Surrogate-model predictions

compound & system & method & result \\
\hline
monoclinic HfO2 & Sn on the Hf sublattice with a single N interstitial as its nearest neighbour & ML-predicted HSE06 & binding energy of the pair in charge state +2 0.3 eV \\
4H-SiC & F at a site normally held by C with S occupying one C site as its nearest neighbour & surrogate HSE06 & binding energy (positive if they attract) (F_C(-1) + S_C(0) → F_C–S_C(-1)) 1.66 eV \\